Estimated by a model fitted to DFT

{"compound": "film of chrome carbide (001) on thorium oxysulfide (001)", "method": "ML-r2SCAN+rVV10", "remark": "this method failed a lab check: work of separation", "work of separation [J m-2]": 2.1}
{"compound": "film of silver zinc tin sulfide (103) on BaCu₂O₂(100)", "method": "ML-r2SCAN+rVV10", "work of separation [J m-2]": 1}
{"compound": "film of YbHg(111) on thorium(111)", "method": "ML-r2SCAN+rVV10", "work of separation [J m-2]": 1.9}
{"compound": "film of SrMg₂As₂(101̄1) on tetragonal germanium dioxide (100)", "method": "ML-r2SCAN+rVV10", "work of separation [J m-2]": 0.7}
{"compound": "Pm-3n W(110) on Fm-3m Ag(111)", "method": "ML-r2SCAN+rVV10", "work of separation [J m-2]": 3.2}
{"compound": "I4/mmm WSi2(110) on P63/mmc K3Bi(0001)", "method": "ML-r2SCAN+rVV10", "remark": "this method failed a lab check: work of separation", "work of separation [J m-2]": 0.9}
{"compound": "P4132 Mo3Al2C(100) on Fm-3m RbBr(100)", "method": "ML-r2SCAN+rVV10", "remark": "this method failed a lab check: work of separation", "work of separation [J m-2]": 0.8}
{"compound": "Fd-3m LaPt2(100) on Pca21 CoAsS(010)", "method": "ML-r2SCAN+rVV10", "remark": "this method failed a lab check: work of separation", "work of separation [J m-2]": 2.2}
{"compound": "film of Cu₃Al(001) on CaZn₂P₂(101̄1)", "method": "ML-r2SCAN+rVV10", "remark": "this method failed a lab check: work of separation", "work of separation [J m-2]": 1.3}
{"compound": "film of tungsten disilicide (101) on gallium(111)", "method": "ML-r2SCAN+rVV10", "work of separation [J m-2]": 2.3}
{"compound": "film of trinickel silicide (110) on RbTmO₂(101̄4)", "method": "ML-r2SCAN+rVV10", "remark": "this method failed a lab check: work of separation", "work of separation [J m-2]": 1.8}
{"compound": "film of hafnium(101̄0) on mercury polonide (110)", "method": "ML-r2SCAN+rVV10", "work of separation [J m-2]": 2.8}
{"compound": "film of FeNi(001) on Mn₂Au(001)", "method": "ML-r2SCAN+rVV10", "work of separation [J m-2]": 3.9}
{"compound": "film of ruthenium(0001) on copper(I) sulfide (101)", "method": "ML-r2SCAN+rVV10", "remark": "this method failed a lab check: work of separation", "work of separation [J m-2]": 2.4}
{"compound": "film of Mo₂GaC(101̄0) on Ru₂B₃(101̄0)", "method": "ML-r2SCAN+rVV10", "work of separation [J m-2]": 3}
{"compound": "film of tantalum(110) on Ru₇B₃(101̄0)", "method": "ML-r2SCAN+rVV10", "work of separation [J m-2]": 5.6}